Estimates for ideal, clean interfaces

We ran ML-r2SCAN+rVV10 on a ZnGa2O4 (100) [Fd-3m]/AlSb (110) [F-43m] junction and found that its ideal work of separation is 1.59 J m⁻².

When a film of Tl (0001) on NbO (110) is calculated with ML-r2SCAN+rVV10 (remark: this method has passed no lab check, and failed one on pairs that react), the ideal work of separation is 1.69 J m⁻².

When a Pt2Si (101) [I4/mmm]/Ti3Se4 (10-10) [P6_3/m] junction is calculated with ML-r2SCAN+rVV10, the ideal work of separation is 1.7 J m⁻².

We ran ML-r2SCAN+rVV10 on Fddd TiGe2(111) on P63/mcm Sc5Ge3(10-11) and found that its ideal work of separation is 2.45 J m⁻².

We ran ML-r2SCAN+rVV10 on a CuBS2 (101) [I-42d]/Ba2ZnSb2 (010) [Ibam] junction and found that its ideal work of separation is 1.11 J m⁻².

We ran ML-r2SCAN+rVV10 on a LaBi (100) [Fm-3m]/LiGa (110) [Fd-3m] junction and found that its ideal work of separation is 0.9 J m⁻².

We ran ML-r2SCAN+rVV10 on a film of Co (0001) on Si2N2O (010) (remark: this method failed its lab check) and found that its ideal work of separation is 2.46 J m⁻².

When Fdd2 Au2O3(110) on F-43m AlAs(110) is calculated with ML-r2SCAN+rVV10, the ideal work of separation is 3.72 J m⁻².

When P63/mcm Y5Si3(10-10) on Fm-3m Pd(111) is calculated with ML-r2SCAN+rVV10, the ideal work of separation is 4.29 J m⁻².

We ran ML-r2SCAN+rVV10 on a CdSe (110) [F-43m]/SnF3 (110) [Fm-3m] junction and found that its ideal work of separation is 0.35 J m⁻².

When a CuSbS2 (001) [Pnma]/CsCuO (010) [Cmcm] junction is calculated with ML-r2SCAN+rVV10, the ideal work of separation is 0.54 J m⁻².

When a ZrTe3 (001) [P2_1/m]/ScPt (110) [Pm-3m] junction is calculated with ML-r2SCAN+rVV10, the ideal work of separation is 1.25 J m⁻².

We ran ML-r2SCAN+rVV10 on a 4H SiC (0001)A/MnPS3 (001) [C2/m] junction and found that its ideal work of separation is 1.37 J m⁻².

We ran ML-r2SCAN+rVV10 on a BiNbO4 (010) [Pnna]/Nb2O5 (100) [C2/c] junction and found that its ideal work of separation is 0.62 J m⁻².

When an YbIn (110) [Pm-3m]/ThIr5 (10-10) [P6/mmm] junction is calculated with ML-r2SCAN+rVV10, the ideal work of separation is 3.59 J m⁻².

When an Ac (111) [Fm-3m]/Al5C3N (0001) [P6_3/mmc] junction is calculated with ML-r2SCAN+rVV10 (remark: this method failed a lab check: work of separation), the ideal work of separation is 1.17 J m⁻².